# Machine-learning estimates for real and hypothetical materials (not first-principles results)

WMoSe2S2 (P-6m2, hexagonal), tungsten–molybdenum anti-site defect pair, charge: 0
functional: ML-r2SCAN+rVV10
energy to exchange two nearby atoms: -0.07 eV

Cr2Co3Ni3 (Pmmm, orthorhombic), nickel–chromium anti-site defect pair, charge: 0
functional: ML-r2SCAN meta-GGA
energy to exchange two nearby atoms: -0.10 eV